Approximate values: calculated results with some random noise added.

For carbon occupying Ge or Si lattice sites at the interface of Si0.5Ge0.5 on (110)-oriented silicon (1.19×10¹⁴ per cm²) (remark: the alloy is an ordered stand-in), approximate r²SCAN gives the energy relative to the main interface site (in place of Ge, in the interior of Si0.5Ge0.5) as 0.08 eV.
For Se in place of Ge or Si at the interface of Si0.5Ge0.5 on Si(110) (1.19×10¹⁴ per cm²) (remark: the alloy is an ordered stand-in), we find the approximate r²SCAN energy relative to the main interface site (in place of Si, in the second atomic layer of Si) to be 0.06 eV.
If you need the energy relative to the main interface site (in place of Si, in the interior of Si0.5Ge0.5) for B substituting for Ge or Si at the interface between Si0.5Ge0.5 and the Ge(001) substrate (1.55×10¹⁴ per cm²) (remark: the alloy is an ordered stand-in), approximate HSE06 gives 0.13 eV.
Here the energy relative to the main interface site (in place of Ga, in the third atomic layer of GaN) for interfacial B occupying Al or Ga lattice sites in the AlN/GaN(0001) heterostructure (2.85×10¹⁴ per cm²) is given by approximate HSE06 as -0.05 eV.
Going by approximate r²SCAN, the energy relative to the main interface site (in place of Si, in the interior of Si) for zinc occupying Ge or Si lattice sites at the interface of Si0.75Ge0.25 on (001)-oriented silicon (1.69×10¹⁴ per cm²) (remark: the alloy is an ordered stand-in) should be about 0.23 eV.
Q: What is the approximate r²SCAN energy relative to the main interface site (in place of As, in the interior of GaAs) for interfacial Se occupying As or P lattice sites in the In0.5Ga0.5P/GaAs(001) heterostructure (1.56×10¹⁴ per cm²)? A: 0.15 eV.
Evaluating the energy relative to the main interface site (in place of Ga, in the third atomic layer of GaN) for Zn in place of Al or Ga at the interface of Al0.25Ga0.75N on GaN(0001) (2.85×10¹⁴ per cm²) with approximate r²SCAN gives 0.00 eV.
In this work, the energy relative to the main interface site (in place of As, in the interior of GaAs) for substitutional O on the As site at the Al0.5Ga0.5As/GaAs(001) interface (1.56×10¹⁴ per cm²) at the approximate r²SCAN level is about 1.11 eV.
The approximate r²SCAN data give the energy relative to the main interface site (in place of Si, in the interior of Si0.25Ge0.75) for Ge on (001)-oriented Si0.25Ge0.75 with Sn occupying Ge or Si lattice sites at the interface (1.59×10¹⁴ per cm²) (remark: the alloy is an ordered stand-in) as about 0.0 eV.
